## Be4ThN4 [I4/m]
ML-DFT-r2SCAN results
clamped-ion dielectric permittivity ε(∞): 6.53

## Ge3B7As3N7 [P3]
an ML model of a calculation of effective masses (r2SCAN on HSE06's structure, without spin-orbit coupling) results
average hole effective mass: 0.55 m0

## Fm-3m BaO(100) on Pbam Ca2SnO4(010)
ML-r2SCAN+rVV10 with HSE06 band edges results
valence band step from Ca$_{2}$SnO$_{4}$ to BaO: 1.23 eV

## amorphous Ta$_{15.3}$Al$_{10.4}$Si$_{6.8}$O$_{67.5}$
ML-DFT-r2SCAN results
remark: a learned potential made the glass
formation energy: -2.98 eV/atom

## amorphous Bi57B19Ca15Zn9 oxide
ML-r2SCAN with HSE06's shift results
remark: a learned potential made the glass; this method failed a lab check
predicted Tauc gap: 3.30 eV

## CaZnTe$_{2}$ [R3m, No. 160], tellurium antisite on the zinc site (Te$_{Zn}$)
ML-r2SCAN+rVV10 with HSE06 band edges results
remark: further charges may be stable
E(0/−) - E$_{VBM}$: 1.16 eV

## GaGeSe [P3m1, No. 156]
ML-DFT-r2SCAN results
compression modulus: 28.4 GPa

## Ta$_{3}$Mn$_{4}$SbI$_{4}$O$_{24}$ [Cm, No. 8]
ML-DFT-r2SCAN results
elastic shear modulus: 43.5 GPa

## fcc Au(100) on rhombohedral CdCl$_{2}$(0001)
ML-r2SCAN+rVV10 with HSE06 band edges results
remark: this method failed a lab check
E$_{c}$ − E$_{F}$ at the interface: 0.67 eV

## RbPO(OH)4 [P-1]
ML-DFT-r2SCAN results
electron effective mass m*: 0.51 m0

## amorphous BCN:H (29 at.% B, 29 at.% C, 17 at.% N and 25 at.% H, 1.783 g/cc)
ML-r2SCAN+rVV10 results
remark: a learned potential made the glass
modulus of elasticity: 120 GPa

## Ba$_{4}$IrO$_{7}$ [C2, No. 5]
ML-DFT-r2SCAN results
ion-clamped dielectric constant (r²SCAN): 5.12